Surrogate-model predictions

At the surrogate HSE06 level, a complex of a vacancy on the oxygen site and an extra, interstitial cobalt atom in monoclinic HfO2 shows an energy released by the reaction v_O(+2) + Co_i(+2) → v_O–Co_i(+4) of -0.61 eV.